Estimates from a network trained on simulations.

Sr2LaSiO6 [Fm-3m, No. 225] | ML-r2SCAN+U | 650 nm reflectance 5.0 %
BaY5Bi6 [C2/m, No. 12] | ML-r2SCAN+rVV10 | 650 nm reflectance 36.6 %
Zn3Se [Pm-3m, No. 221] | ML-r2SCAN | 650 nm reflectance 65.5 %
Mg8NpZn2 [C2/m, No. 12] | ML-r2SCAN | 650 nm reflectance 73.1 %